# Output of a DFT surrogate for known or invented materials (not calculations)

Crystal, Symmetry, Functional, Logarithmic derivative of the magnetic moment with respect to volume
Mg10Ni3O16, C2/m, ML-r²SCAN+U, 0.6